Estimated by a model fitted to DFT

P63/mmc Ta2AlC(0001) on P4mm BaTiO3(110) was studied in ML-r²SCAN+rVV10 (remark: this method failed a lab check: work of separation), where its interface separation energy equals 2.2 J/m2.
Within ML-r²SCAN+rVV10, Ti$_{4}$O$_{5}$(101) with a Ni$_{3}$S$_{2}$(10-11) overlayer is found to have an interface separation energy of 3 J/m2.
Within ML-r²SCAN+rVV10, Mg$_{2}$PN$_{3}$(100) with a TaO$_{2}$(110) overlayer (remark: this method failed a lab check: work of separation) is found to have an interface separation energy of 1.2 J/m2.
KErS$_{2}$(10-14) with a fcc Co(110) overlayer was studied in ML-r²SCAN+rVV10 (remark: this method failed a lab check: work of separation), where its interface separation energy equals 1.3 J/m2.
Pm-3m PrB6(111) on P63/mmc MgMoN2(0001) was studied in ML-r²SCAN+rVV10 (remark: this method failed a lab check: work of separation), where its interface separation energy equals 1.9 J/m2.
Within ML-r²SCAN+rVV10, CaF$_{2}$(110) with an AlInN$_{2}$(100) [wurtzite (11-20)] overlayer is found to have an interface separation energy of 1.2 J/m2.
CaMg$_{2}$As$_{2}$(10-11) with a Ta$_{2}$Ni(110) overlayer was studied in ML-r²SCAN+rVV10 (remark: this method failed a lab check: work of separation), where its interface separation energy equals 2.2 J/m2.
Within ML-r²SCAN+rVV10, SrAgP(10-10) with a SrMg$_{2}$As$_{2}$(10-11) overlayer is found to have an interface separation energy of 0.8 J/m2.
Sr(10-10) with an YbPd(111) overlayer was studied in ML-r²SCAN+rVV10, where its interface separation energy equals 2 J/m2.
LaPb$_{3}$(110) with a TiAl(101) overlayer was studied in ML-r²SCAN+rVV10, where its interface separation energy equals 1.8 J/m2.
Y$_{4}$C$_{5}$(100) with an Ir$_{4}$Si$_{5}$(001) overlayer was studied in ML-r²SCAN+rVV10, where its interface separation energy equals 2.6 J/m2.
Within ML-r²SCAN+rVV10, Ge$_{4}$As$_{2}$Te$_{7}$(0001) with a CoPt(100) overlayer (remark: this method failed a lab check: work of separation) is found to have an interface separation energy of 1.8 J/m2.
Within ML-r²SCAN+rVV10, TiSe$_{2}$(0001) with a NbRu(101) overlayer is found to have an interface separation energy of 2.1 J/m2.
Pm-3m SrMg(110) on P-4m2 InGaP2(001) [zincblende (100)] was studied in ML-r²SCAN+rVV10 (remark: this method failed a lab check: work of separation), where its interface separation energy equals 1.7 J/m2.
FeNi$_{3}$(100) with a WC(10-10) overlayer was studied in ML-r²SCAN+rVV10, where its interface separation energy equals 5.2 J/m2.
Within ML-r²SCAN+rVV10, RbYS$_{2}$(10-14) with a VB$_{2}$(10-11) overlayer (remark: this method failed a lab check: work of separation) is found to have an interface separation energy of 0.8 J/m2.